Machine-learning estimates, not calculations

monoclinic HfO2, Ta_Hf–Co_i complex by ML-estimated DFT-HSE06 (remark: shallow levels aren't counted) => (3+/4+) transition level above the valence band 1.18 eV
4H-SiC (P63mc), O on Si's site next to Sr on Si's site by ML-estimated DFT-HSE06 (remark: shallow levels aren't counted) => (-/0) acceptor level above the valence band 1.55 eV
sapphire (Al2O3), Fe_i–Ni_i complex by ML-estimated DFT-HSE06 (remark: shallow levels aren't counted) => (5+/6+) transition level above the valence band 0.21 eV
ordered Hf0.5Zr0.5O2 (Pc, no. 7), Lu_Hf–Ti_Hf complex, compositionally ordered alloy by estimated DFT-HSE06 (remark: shallow levels aren't counted) => (2-/-) double acceptor level above the valence band 3.92 eV